amorphous Ni72Al28 oxide / ML-r2SCAN+rVV10 (remark: a learned potential made the glass) / E 119 GPa
amorphous Al57Hf43 oxynitride with 10% N / ML-r2SCAN+rVV10 (remark: a learned potential made the glass) / E 159 GPa
amorphous Nb2Zn1Te97 / ML-r2SCAN+rVV10 (remark: a learned potential made the glass) / E 19.3 GPa
amorphous silicon calcium oxynitride (Si0.83Ca0.17O1.012N0.545) / ML-r2SCAN+rVV10 (remark: a learned potential made the glass) / E 113 GPa
amorphous Co0.38H0.22B0.2Mg0.2 (density 2.270 g/cm³) / ML-r2SCAN+rVV10 (remark: a learned potential made the glass) / E 152 GPa
amorphous Ta0.38Nb0.36Ti0.26O2.37 / ML-r2SCAN+rVV10 (remark: a learned potential made the glass) / E 86 GPa
amorphous Ta0.54Al0.29Zr0.11Ba0.06O2.06 / ML-r2SCAN+rVV10 (remark: a learned potential made the glass) / E 99 GPa
amorphous Hf0.83Mg0.17Ox / ML-r2SCAN+rVV10 (remark: a learned potential made the glass) / E 149 GPa
amorphous Sb0.48Te0.37In0.15 / ML-r2SCAN+rVV10 (remark: a learned potential made the glass) / E 27.9 GPa
amorphous As0.52Si0.21Te0.16Se0.11 / ML-r2SCAN+rVV10 (remark: a learned potential made the glass) / E 25.5 GPa
amorphous Zn0.56Ga0.27In0.11Si0.06O1.25 / ML-r2SCAN+rVV10 (remark: a learned potential made the glass) / E 95 GPa
amorphous Zn0.66Ga0.22Si0.12O1.23 / ML-r2SCAN+rVV10 (remark: a learned potential made the glass) / E 89 GPa
amorphous La65Zr20Hf15 oxide / ML-r2SCAN+rVV10 (remark: a learned potential made the glass) / E 95 GPa
amorphous As54Y25Zn21 oxide / ML-r2SCAN+rVV10 (remark: a learned potential made the glass) / E 74 GPa
amorphous C53B21Si9N17 at 2.277 g/cm³ / ML-r2SCAN+rVV10 (remark: a learned potential made the glass) / E 218 GPa
amorphous Fe0.53B0.23W0.15Zr0.09 / ML-r2SCAN (remark: a learned potential made the glass; the modulus is about 15% above a fully relaxed glass's) / E 174 GPa
amorphous Nb85Ti15 oxide / ML-r2SCAN+rVV10 (remark: a learned potential made the glass) / E 71 GPa
amorphous S0.73Se0.18Ge0.05Te0.04 / ML-r2SCAN+rVV10 (remark: a learned potential made the glass) / E 10.6 GPa
amorphous Al0.66Sr0.34O1.33 / ML-r2SCAN+rVV10 (remark: a learned potential made the glass) / E 88 GPa
amorphous Se0.72Te0.25Mg0.03 / ML-r2SCAN+rVV10 (remark: a learned potential made the glass) / E 14.9 GPa
amorphous 74.2SiO2-9.6Al2O3-13.5BaO-2.8Y2O3 (mol%) / ML-r2SCAN+rVV10 (remark: a learned potential made the glass) / E 66 GPa
amorphous Si0.71La0.22Bi0.07O1.86 / ML-r2SCAN+rVV10 (remark: a learned potential made the glass) / E 65 GPa
amorphous Hf0.77Ti0.18Y0.05Ox / ML-r2SCAN+rVV10 (remark: a learned potential made the glass) / E 145 GPa
amorphous lanthanum germanium oxynitride (La0.8Ge0.2O0.974N0.417) / ML-r2SCAN+rVV10 (remark: a learned potential made the glass) / E 76 GPa
amorphous Se0.55Hf0.25As0.2 / ML-r2SCAN+rVV10 (remark: a learned potential made the glass) / E 36.8 GPa
amorphous Al0.61C0.35N0.04 (density 2.525 g/cm³) / ML-r2SCAN+rVV10 (remark: a learned potential made the glass) / E 200 GPa
amorphous In0.68Si0.2Al0.12O1.6 / ML-r2SCAN+rVV10 (remark: a learned potential made the glass) / E 101 GPa
amorphous S0.46Sb0.37Ge0.17 / ML-r2SCAN+rVV10 (remark: a learned potential made the glass) / E 24.9 GPa
amorphous Sn0.45Zn0.42Hf0.13O1.58 / ML-r2SCAN+rVV10 (remark: a learned potential made the glass) / E 121 GPa
amorphous Nb7Se93 / ML-r2SCAN+rVV10 (remark: a learned potential made the glass) / E 13.1 GPa
amorphous As25Sb20Sn27S28 / ML-r2SCAN+rVV10 (remark: a learned potential made the glass) / E 32.6 GPa
amorphous Se0.5As0.27Ga0.23 / ML-r2SCAN+rVV10 (remark: a learned potential made the glass) / E 27.7 GPa